{"formula": "thorium selenite", "sg": "Pna2₁", "case": "neutral oxygen vacancy (VO), O-rich limit", "xc": "ML-DFT-r2SCAN", "ΔEf [eV]": 2.72}
{"formula": "Pr₂Mo₄O₁₅", "sg": "P-1", "case": "neutral molybdenum vacancy (VMo), Mo-rich limit", "xc": "ML-DFT-r2SCAN", "ΔEf [eV]": 11.06}
{"formula": "tantalum", "sg": "Im-3m", "case": "neutral vacancy (VTa), Ta-rich limit", "xc": "ML-DFT-r2SCAN", "ΔEf [eV]": 3.15}
{"formula": "Sr₂ZrTaIn₇Pd₂", "sg": "P-1", "case": "neutral indium vacancy (VIn), In-rich limit", "xc": "ML-DFT-r2SCAN", "ΔEf [eV]": 1.44}
{"formula": "Ni₂CP", "sg": "P6₃/mmc", "case": "neutral carbon vacancy (VC), C-rich limit", "xc": "ML-DFT-r2SCAN", "ΔEf [eV]": -0.63}
{"formula": "Zn₂GaCrSe₄", "sg": "P-3m1", "case": "neutral selenium vacancy (VSe), Se-rich limit", "xc": "ML-DFT-HSE06", "ΔEf [eV]": 2.80}
{"formula": "cerium tritelluride", "sg": "P2₁/m", "case": "neutral cerium vacancy (VCe), Ce-rich limit", "xc": "ML-r2SCAN+rVV10", "ΔEf [eV]": 6.29}
{"formula": "Ti₂Te", "sg": "I4/mmm", "case": "neutral titanium vacancy (VTi), Ti-rich limit", "xc": "ML-DFT-r2SCAN", "ΔEf [eV]": 0.80}
{"formula": "ZnRu₄O₁₀", "sg": "P4₂/mnm", "case": "neutral oxygen vacancy (VO), O-rich limit", "xc": "ML-DFT-r2SCAN", "ΔEf [eV]": 3.04}
{"formula": "KCuIr₂S₄", "sg": "P-3m1", "case": "neutral copper vacancy (VCu), Cu-rich limit", "xc": "ML-r2SCAN+rVV10", "ΔEf [eV]": 0.61}
{"formula": "PtW2O8", "sg": "P-31c", "case": "neutral O vacancy, O-rich", "xc": "ML-r2SCAN+U", "ΔEf [eV]": 2.59}
{"formula": "Nb₁₄WAl", "sg": "P4/mmm", "case": "neutral tungsten vacancy (VW), W-rich limit", "xc": "ML-DFT-r2SCAN", "ΔEf [eV]": 2.79}
{"formula": "Y₂Sc₂Te₂Se₃S₂", "sg": "P-1", "case": "neutral selenium vacancy (VSe), Se-rich limit", "xc": "ML-r2SCAN+rVV10", "ΔEf [eV]": 1.84}
{"formula": "Sc5Pd4Au", "sg": "P4/mmm", "case": "neutral Sc vacancy, Sc-rich", "xc": "ML-DFT-r2SCAN", "ΔEf [eV]": 1.96}
{"formula": "CaZnPd3O8", "sg": "P-1", "case": "neutral O vacancy, O-rich", "xc": "ML-DFT-r2SCAN", "ΔEf [eV]": 1.62}
{"formula": "SrNiF₄", "sg": "Cmc2₁", "case": "neutral nickel vacancy (VNi), Ni-rich limit", "xc": "ML-r2SCAN+U", "ΔEf [eV]": 5.81}